crystal	space group	method	result
Cs2Ca2TeO6	C2	ML-DFT-r2SCAN	static permittivity 9.6
WTi5C6(11-2) slab	C2/m, no. 12	ML-DFT-r2SCAN	work function 4.01 eV